# Neural-network predictions for possibly hypothetical materials

ML-DFT-r2SCAN run on CuAgAu2 [I4/mmm, No. 139] finished: reflectance (450 nm) = 49.6 %
ML-DFT-r2SCAN run on Y2AgLi8 [P4/mmm, No. 123] finished: reflectance (450 nm) = 58.1 %
ML-DFT-r2SCAN run on Fe6Ga2B [Fm-3m, No. 225] finished: reflectance (450 nm) = 49.8 %
ML-DFT-r2SCAN run on YCuAlGe2 [I-4m2, No. 119] finished: reflectance (450 nm) = 51.5 %
ML-DFT-r2SCAN run on YZnAgSn [Cmcm, No. 63] finished: reflectance (450 nm) = 52.1 %
ML-DFT-r2SCAN run on ThScCu2ReRh [I-4m2, No. 119] finished: reflectance (450 nm) = 53.7 %
ML-DFT-r2SCAN run on Hf7Ir2Te2 [Imm2, No. 44] finished: reflectance (450 nm) = 43.4 %
ML-DFT-r2SCAN run on Hg3Ge2 [P4_32_12, No. 96] finished: reflectance (450 nm) = 68.3 %